Task: estimate the ML-r²SCAN result for Ag4CuAlSr2F16 (P31m).
Answer: vibrational free energy (100 K) 40.8 meV/atom